These calculated values have been blurred a little, so none is exact.

Using approximate DFT (r2SCAN), we find that the E_seg per defect for a Σ5(310) grain boundary in Cu, second form, with C in hole 2 is -0.7 eV.
For reference, the approximate DFT (r2SCAN) E_rel (lowest found at r = 3.68 Å, q = +3, zero at the nearest pair) for Zr_Sc–V_O in C-type Sc2O3 is -0.4 eV.
Q: What is the approximate DFT (r2SCAN) migration barrier for 3D diffusion for interstitial copper diffusion in 3C-SiC (F-43m, #216, charge state +1)? A: about 1.5 eV.
Within the approximate hybrid DFT (HSE06) approximation, the metastable (+/0) CTL above the VBM for P_Si–V_Hf in hafnon (HfSiO4) (remark: the host may rearrange around P_Si–v_Hf(+1); P_Si–v_Hf can rearrange into a lower defect) takes the value about 1.52 eV.
Evaluating the valence band offset (PtSSe relative to MoTeSe) for a vertical MoTeSe/PtSSe heterostructure of monolayers (remark: this method failed a lab check: barrier for holes) with approximate r2SCAN+rVV10 with HSE06 band edges gives -0.3 eV.
As for Mg substituting for Ge or Si at the interface of Ge grown on Si0.25Ge0.75(001) (1.59×10¹⁴ per cm²) (remark: the alloy is an ordered stand-in), the energy to transfer the dopant from the Si0.25Ge0.75 interior to the interface with approximate DFT (r2SCAN) comes out at -0.16 eV.
The approximate r2SCAN with HSE06 band edges data give the electron Schottky barrier for Ni2Ge deposited on CdSe (10-10) (remark: this method failed a lab check: a barrier's change between two contacts on one III–V crystal; this method failed a lab check: a barrier's change between two nitrides or other such compounds on Si or Ge) as about 0.3 eV.
The predicted (0/−) CTL below the CBM for Al_Zr–Ta_Zr in baddeleyite (ZrO2), using approximate hybrid DFT (HSE06), is 0.22 eV.
At the approximate hybrid DFT (HSE06) level, the (3+/2+) CTL above the VBM for N_O–V_Al in θ-Al2O3 (remark: N_O–v_Al(+2) can rearrange into a lower defect; N_O–v_Al can rearrange into a lower defect) is 1.5 eV.
Modelling Sn_Hf–Sn_Hf in baddeleyite-type HfO2 with approximate DFT (r2SCAN), one finds that the association energy for Sn_Hf^{0} + Sn_Hf^{0} → (Sn_Hf-Sn_Hf)^{0} (positive if bound) is about 0.55 eV.
The approximate PBE0 data give the association energy for Lu_Hf^{-} + Cu_i^{3+} → (Lu_Hf-Cu_i)^{2+} (positive if bound) for Lu_Hf–Cu_i in baddeleyite-type HfO2 as about 0.9 eV.
The entry for the C_Si defect at film site 7 of Si/a-Ti0.62Si0.38 interface sample 1 (coordination environment: 7 Ti, 2 Si) records the approximate HSE06 (VASP, unrelaxed) change in electron Schottky barrier height as about 0.0 eV.
Checked the approximate DFT (r2SCAN) highest transition-state energy among solute hops for W migration by the vacancy mechanism in Cu (Fm-3m, fcc, on Cu's site, paired with a vacancy of Cu) and got about 1.3 eV.
The (2+/+) CTL above the VBM for As on Si's site next to As on Si's site in diamond cubic Si (Fd-3m), according to approximate DFT (r2SCAN), is 0.16 eV.
Our approximate DFT (r2SCAN) estimate of the ΔE vs. main interface site (Si site, Si interior) for boron substituted for germanium or silicon at the interface of Si0.5Ge0.5 grown on Si(110) (1.19×10¹⁴ per cm²) (remark: the alloy is an ordered stand-in) is 0.23 eV.
The approximate hybrid DFT (HSE06) value of the metastable (−/2−) CTL above the VBM for Al_Y–O_i in bixbyite Y2O3 is 1.91 eV.
